ML-r²SCAN+rVV10 with HSE06 band edges gives Al (001) on top of rutile-type SnO2 (110) an electron injection barrier of -0.54 eV.
ML-r²SCAN+rVV10 with HSE06 band edges predicts that Al (001) on top of SiO2 (111) (α-cristobalite type) has an electron injection barrier of 4.20 eV.
ML-r²SCAN+rVV10 with HSE06 band edges gives In(101) on Ga2O3(01−12) (corundum structure) an electron injection barrier of 0.91 eV.
ML-r²SCAN+rVV10 with HSE06 band edges gives W (110) on top of lithium niobate-type LiTaO3 (11−20) an electron injection barrier of 1.25 eV.
ML-r²SCAN+rVV10 with HSE06 band edges gives Cr (110) on top of fluorite-type CdF2 (111) an electron injection barrier of 0.17 eV.
ML-r²SCAN+rVV10 with HSE06 band edges predicts that TiN (001) on top of monoclinic tungsten trioxide-type WO3 (001) has an electron injection barrier of 0.10 eV.
ML-r²SCAN+rVV10 with HSE06 band edges gives In (101) on top of fluorite-type CeO2 (111) an electron injection barrier of 0.80 eV.
ML-r²SCAN+rVV10 with HSE06 band edges gives Y (0001) on top of orthorhombic perovskite-type LaScO3 (010) an electron injection barrier of 1.60 eV.
ML-r²SCAN+rVV10 with HSE06 band edges gives Cd(0001) on BaO(001) (rock salt structure) an electron injection barrier of 1.43 eV.
ML-r²SCAN+rVV10 with HSE06 band edges gives Nb (110) on top of orthorhombic perovskite-type SrSnO3 (001) an electron injection barrier of -0.23 eV.
ML-r²SCAN+rVV10 with HSE06 band edges predicts that Cu (001) on top of orthorhombic perovskite-type SrHfO3 (001) has an electron injection barrier of 2.01 eV.
ML-r²SCAN+rVV10 with HSE06 band edges predicts that Bi (0001) on top of orthorhombic perovskite-type NaTaO3 (120) has an electron injection barrier of 0.19 eV.